Machine-learning estimates, not calculations

{"formula": "bixbyite In2O3", "sg": "Ia-3", "case": "C_In substitution next to N in place of one O atom", "xc": "ML-HSE06", "remark": "shallow levels aren't counted", "location of ε(+2/0) above the valence band edge [eV]": 1.87}
{"formula": "hafnon (HfSiO4)", "case": "Sn at a Si site next to an extra, interstitial C atom", "xc": "ML-predicted HSE06", "remark": "shallow levels aren't counted", "ε(-1/-2) − E_V [eV]": 4.6}
{"formula": "cubic BN", "case": "As_N-Hf_B pair", "xc": "estimated HSE06", "remark": "shallow levels aren't counted", "ε(+2/+1) − E_V [eV]": 0.48}
{"formula": "cubic diamond (C)", "case": "Al replacing a C atom next to F on the C site", "xc": "estimated HSE06", "remark": "shallow levels aren't counted", "position of the -2/-3 level above the VBM [eV]": 5.14}
{"formula": "hexagonal GaN", "case": "Cl_i-Ga_i pair", "xc": "surrogate HSE06", "remark": "shallow levels aren't counted", "+3/+2 ionization level above the VBM [eV]": 1.03}
{"formula": "rhombohedral LaAlO3", "case": "Be replacing a La atom next to Ta substituting for La", "xc": "ML-predicted HSE06", "remark": "shallow levels aren't counted", "+2/+1 ionization level above the VBM [eV]": 0.44}
{"formula": "diamond cubic Si", "sg": "Fd-3m", "case": "nearest-neighbor pair of a manganese atom at an interstitial site and selenium in place of one silicon atom", "xc": "estimated HSE06", "remark": "shallow levels aren't counted", "ε(+2/+1) above the valence band maximum [eV]": 0.18}
{"formula": "bulk 2H-MoS2", "case": "one W atom in place of a host Mo atom and one Ti atom in place of a host Mo atom on neighbouring sites", "xc": "ML-HSE06", "remark": "shallow levels aren't counted", "transition level above valence band (-1/-2) [eV]": 0.66}